None of the values below was calculated or measured; each is a machine-learned estimate of what the named method would yield. Some random noise has been added.

The neutral-state binding energy obtained with ML-estimated HSE06 for interstitial Zr paired with the Fe interstitial at nearest-neighbour distance in anatase TiO2 is about -0.2 eV.
For the Se-on-O substitution and interstitial Pt on neighbouring sites in HfZrO4 (Pc), we find the ML-estimated HSE06 defect binding energy (pair and separate parts all uncharged, positive means bound) to be about 0.9 eV.
With ML-estimated HSE06, the neutral-state binding energy for Sr substituting for Mg paired with one F atom in place of a host O atom at nearest-neighbour distance in MgO (Fm-3m) is 1.1 eV.
If you need the pair binding energy (neutral charge states, negative if unbound) for Sr substituting for Zn next to the Br_O substitutional defect in wurtzite ZnO, ML-estimated HSE06 gives about 0.11 eV.
For a pair of adjacent defects in SnO2 (P42/mnm) comprising the S_i defect and P substituting for O (remark: all defects neutral), the ML-estimated HSE06 binding energy is 3.66 eV.
For a system consisting of the Sb-on-O substitution next to an extra Ag atom between lattice sites in Hf0.5Zr0.5O2 in hafnia's polar orthorhombic form, with Hf and Zr in alternate (001) planes, the ML-estimated HSE06 neutral-pair binding energy (positive when the pair is more stable than its separate neutral parts) is 3.3 eV.
Next is the nearest-neighbour pair of the Hf-on-Sn substitution and one S atom in place of a host O atom in SnO, where ML-estimated HSE06 puts the defect-pair binding energy (all species neutral, positive for attraction) at -0.24 eV.
For the vanadium-on-Hf substitution immediately neighbouring Na at an interstitial site in hafnon, HfSiO4, the ML-estimated HSE06 neutral-pair binding energy (positive when the pair is more stable than its separate neutral parts) is about 1.80 eV.
Note on an extra Li atom between lattice sites captured by the Ge vacancy in GeO2 (P42/mnm) (remark: all defects neutral): defect-defect binding energy with ML-estimated HSE06 is 5.4 eV.
Within the ML-estimated HSE06 approximation, the neutral complex binding energy for a defect pair in HfSiO4 (I41/amd) with the S_i defect next to the Au_i defect takes the value 1.88 eV.
If ML-estimated HSE06 is used for Fe on the Zn sublattice next to the Bi_Te substitutional defect in ZnTe (F-43m), the resulting neutral complex binding energy is 2.1 eV.
ML-estimated HSE06 puts the pair binding energy for a pair of adjacent defects in SrTiO3 comprising the La-on-Ti substitution and Ba on the Sr sublattice (remark: all defects neutral) at 0.4 eV.
